Surrogate-model predictions

ML-predicted HSE06 predicts that a K_i-Mn_i pair in zinc-blende silicon carbide (remark: shallow levels aren't counted) has a trap level Et − Ev (3+/2+) of 0.48 eV.

ML-predicted HSE06 predicts that a Na_Zr-Sc_Hf pair in HZO (space group No. 7) (alloy in an ordered configuration) (remark: shallow levels aren't counted) has a trap level Et − Ev (+/0) of 0.64 eV.

ML-HSE06 predicts that an Y_Hf-Na_i pair in hafnia (space group No. 29) (remark: shallow levels aren't counted) has a trap level Et − Ev (0/2-) of 5.72 eV.

surrogate HSE06 predicts that a Cl_O-W_Zr pair in monoclinic zirconium dioxide (space group No. 14) (remark: shallow levels aren't counted) has a trap level Et − Ev (2+/+) of 3.18 eV.